This document contains no calculations or measurements, only machine-learned estimates of what each named method would give. Some random noise has been added.

For Rh(111) in contact with FeSi-type CoSi(001) across an interface containing 0.87 ML of N (remark: not checked against measurements), ML-estimated r2SCAN gives the work of separation after relaxation as 0.7 J/m2.
ML-estimated r2SCAN puts the minimum segregation energy (interface minus semiconductor interior, at the most favourable site) for C49-TiSi2 (C49) on SiGe(110) with substitutional N on the Si site at the interface (remark: an idealized interface) at -3.12 eV.
The short answer is that the ML-estimated HSE06 binding energy (energy released when two neutral defects form a neutral pair) for the nearest-neighbour configuration of Cd substituting for Ge and substitutional Cd on the Ge site in Ge (Fd-3m) is 0.90 eV.
Evaluating the neutral complex binding energy for the nearest-neighbour pair of a vacancy left by a missing La atom and the Ga-on-La substitution in hexagonal La2O3 with ML-estimated HSE06 gives about 0.2 eV.
Next is the nearest-neighbour configuration of one Mg atom in place of a host Si atom and La on the Si sublattice in SiGe, ordered as zinc blende (the real alloy is random), where ML-estimated HSE06 puts the neutral-pair binding energy (positive when the pair is more stable than its separate neutral parts) at 0.7 eV.
Modelling a single Cl atom replacing Ge and one Nb atom in an interstitial position side by side in Ge with ML-estimated HSE06, one finds that the neutral binding energy (referenced to the two isolated neutral defects, positive if pairing is favoured) is 2.3 eV.
For the Bi2TeV cluster in Ge (Fd-3m), ML-estimated HSE06 gives the vacancy-dopant cluster binding energy (amount by which the neutral cluster lies below all its isolated neutral parts) as about 5.38 eV.
The ML-estimated r2SCAN+rVV10 value of the interfacial work of separation for a layer of Sb(0001) on a substrate of C40-type TaSi2(10-11) with Mn impurities at 4.1e14 cm⁻² sandwiched between them (remark: this method has passed no lab check, and failed one on pairs that react) is about 1.7 J/m2.
When a complex of a single Cu atom replacing Si and Cu substituting for Ge at nearest-neighbour separation in SiGe, ordered as zinc blende (the real alloy is random) is treated with ML-estimated HSE06, the pair binding energy (neutral charge states, negative if unbound) is 0.6 eV.
